Estimates for ideal, clean interfaces

Pbcn FeAl3Si2(001) on Im-3m Cr(100) was studied in ML-estimated r2SCAN+rVV10, where its work of separation equals 3.68 J/m².
cobalt(0001) on B-terminated scandium diboride (0001) (aluminium diboride structure) was studied in ML-estimated r2SCAN+rVV10 (remark: this method has passed no lab check, and failed one on pairs that react), where its work of separation equals 5.38 J/m².